Machine-learning estimates, not calculations

estimated r2SCAN+rVV10 gives rhombohedral B6As(10-11)/cubic Rb2S(110) a work of separation of 0.89 J/m².

estimated r2SCAN+rVV10 predicts that cubic YZn(100)/rhombohedral KSmS2(0001) (remark: this method failed a lab check: work of separation) has a work of separation of 0.65 J/m².

estimated r2SCAN+rVV10 predicts that P63/mmc Zr3Al3C5(0001) on P63/mmc Li3As(0001) (remark: this method failed a lab check: work of separation) has a work of separation of 1.02 J/m².

estimated r2SCAN+rVV10 gives face-centered cubic Pt(111)/half-Heusler ZrCoBi(110) (remark: this method failed a lab check: work of separation) a work of separation of 3.66 J/m².

estimated r2SCAN+rVV10 gives Pnma LaGaO3(001) on P21/c Ca3WO6(010) a work of separation of 2.76 J/m².

estimated r2SCAN+rVV10 predicts that cubic SrPd2(100)/hexagonal WS2(0001) (remark: this method failed a lab check: work of separation) has a work of separation of 1.08 J/m².

estimated r2SCAN+rVV10 gives Pnma Co2Si(101) on I4/mmm WSi2(001) a work of separation of 4.81 J/m².

estimated r2SCAN+rVV10 predicts that Imma BaAg2(112) on P-3m1 ZrS2(0001) (remark: this method failed a lab check: work of separation) has a work of separation of 1.2 J/m².

estimated r2SCAN+rVV10 predicts that P-1 HfZrO4(001) [baddeleyite (001)] on P63/m Si3N4(10-10) has a work of separation of 2.76 J/m².

estimated r2SCAN+rVV10 gives ε-Ni3N(0001)/cubic Si(111) (remark: this method failed a lab check: work of separation) a work of separation of 3.93 J/m².

estimated r2SCAN+rVV10 gives NaCl-type ThP(100)/tetragonal SrTiN2(001) (remark: this method failed a lab check: work of separation) a work of separation of 0.67 J/m².

estimated r2SCAN+rVV10 predicts that body-centered cubic Ta(100)/hexagonal Hf(10-10) has a work of separation of 4.26 J/m².